Provenance: each value below was estimated by a machine-learned model emulating the named method, and none was calculated or measured. Some random noise has been added.

Next is a pair of adjacent defects in 1L-WSe2 comprising an extra Hf atom on the monolayer and a single O adatom, where estimated hybrid DFT (HSE06) puts the defect binding energy (pair and separate parts all uncharged, positive means bound) at 3.23 eV.
In estimated hybrid DFT (HSE06), the association energy for neutral pair from neutral constituents (energy cost of separating the pair) associated with the Ni–Nb complex (Ni_i–Nb_i) in Ge (germanium) is 1.35 eV.
Estimated r2SCAN+rVV10 puts the relaxed separation energy per unit area for In(101) on Ti-ended Mn5Si3-structured Ti5Si3(0001) with 6.3e14 C atoms per square centimetre where the two meet (remark: this method has passed no lab check, and failed one on pairs that react) at 1.72 J/m^2.
Turning to one Li atom in an interstitial position at the junction of Os and Si(111) (remark: an idealized interface), the estimated DFT (r2SCAN) segregation energy per dopant atom amounts to about -0.48 eV.
For Bi$_{\mathrm{Ge}}$–Na$_{\mathrm{Ge}}$ in α-germanium, we find the estimated hybrid DFT (HSE06) complex binding energy for neutral pair from neutral constituents (energy cost of separating the pair) to be 1.98 eV.
Estimated DFT (r2SCAN) puts the relaxed work of separation for a film of Ag(111) on SrO-ended cubic perovskite-structured SrTiO3(001) with Cl at a coverage of 0.83 ML at the interface (remark: not checked against measurements) at 0.7 J/m^2.
Note that the estimated hybrid DFT (HSE06) binding energy Eb for neutral defects (positive means attraction) for the Zn–Ni complex (Zn(Si)–Ni(i)) in diamond cubic silicon is 2.1 eV.
For the pairing energy for neutral pair from neutral constituents (> 0 is attractive) of Y_In–Ge_In in CuAu-I ordered As2GaIn (P-4m2, #115, ordered mixed crystal), estimated hybrid DFT (HSE06) yields 0.2 eV.
When the complex formed by a Fe substitutional on Zr and B at an interstitial site in monoclinic zirconia is treated with estimated hybrid DFT (HSE06), the pair binding energy (neutral pair from neutral constituents, energy cost of separating the pair) is about 5.62 eV.
System: Ru(0001) on matlockite-structured BiOCl(001) with 7.9 atoms of Mg per square nanometre where the two meet (remark: not checked against measurements); functional: estimated DFT (r2SCAN); film-substrate work of separation (including relaxation, with the impurity remaining on the surface where it is more stable): 0.7 J/m^2.
The estimated DFT (r2SCAN) data give the segregation energy (minimum dopant energy over interface sites minus its energy within the semiconductor) for one F atom in an interstitial position at the Ge(001) face beneath a layer of Pd (fcc) (remark: an idealized interface) as -0.68 eV.
Estimated r2SCAN+rVV10 predicts the relaxed separation work for Sn(100) bonded to B-ended aluminium diboride-structured ZrB2(0001) with 5.3 atoms of Mg per square nanometre in between (remark: this method has passed no lab check, and failed one on pairs that react) to be about 1.88 J/m^2.
The estimated hybrid DFT (HSE06) prediction for the binding energy (positive if they attract) (between neutral defects) of F on Sb's site next to Se on Sb's site in zinc-blende GaSb (F-43m) is about 0.17 eV.
In the case of H on As's site next to Si on As's site in CuAu-I ordered InGaAs2 (P-4m2, an ordered alloy), the binding energy (positive if they attract) (between neutral defects) from estimated hybrid DFT (HSE06) is 0.9 eV.
The table lists the estimated hybrid DFT (HSE06) binding energy (positive if they attract) (between neutral defects) for As on O's site next to Ge on Si's site in α-quartz SiO2 (P3221) as 0.76 eV.
With exchange and correlation described by estimated DFT (r2SCAN), the interfacial dopant segregation energy for Zn on the Si sublattice at the junction of ErSb and Si(110) (remark: an idealized interface) is -1.8 eV.
For reference, the estimated r2SCAN+rVV10 relaxed separation energy per unit area for Pd(001) in contact with HfO2(-111) (baddeleyite type) across an interface containing Si at a coverage of 0.17 ML (remark: this method failed a lab check: a work of adhesion's change between two substrates) is about 1.3 J/m^2.
Estimated hybrid DFT (HSE06) puts the binding energy (positive if they attract) (between neutral defects) for a vacancy of O next to P on O's site in monoclinic HfO2 (P21/c) at 3.69 eV.
